Neural-network predictions for possibly hypothetical materials:

[ML-r2SCAN+rVV10 with HSE06 band edges] film of Pd (001) on rock salt-structured ScN (001): n-type SBH = 0.22 eV